Formula  Theory  n-type Schottky barrier [eV]
TiN(001)/HfO2(001) (baddeleyite type)  ML-r2SCAN+rVV10 with HSE06 band edges  1.23
Cr(110) on CaO(001) (rock salt structure)  ML-r2SCAN+rVV10 with HSE06 band edges  2.04
Ga(010)/wolframite-type InTaO4(−111)  ML-r2SCAN+rVV10 with HSE06 band edges  1.71
Os(0001)/berlinite-type GaPO4(01−12)  ML-r2SCAN+rVV10 with HSE06 band edges  2.72
Pt(001)/ilmenite-type ZnTiO3(10−14)  ML-r2SCAN+rVV10 with HSE06 band edges  2.00
Na(110) on La2SiO5(−101) (X1 oxyorthosilicate structure)  ML-r2SCAN+rVV10 with HSE06 band edges  1.47
Pb(111)/Sr-terminated orthorhombic perovskite-type SrHfO3(010)  ML-r2SCAN+rVV10 with HSE06 band edges  2.75
NiAl(110)/scheelite-type PbWO4(101)  ML-r2SCAN+rVV10 with HSE06 band edges  1.74